Estimates for ideal, clean interfaces

At the surrogate r2SCAN+rVV10 level, BAsO4(100) (I-4) with a SrAu2O4(112) (I41/a) overlayer shows an interfacial work of separation of 1.2 J/m².
According to surrogate r2SCAN+rVV10, R-3m Bi(0001) on R-3 Ba2BiSbO6(0001) (remark: this method failed a lab check: work of separation) has an interfacial work of separation of 0.4 J/m².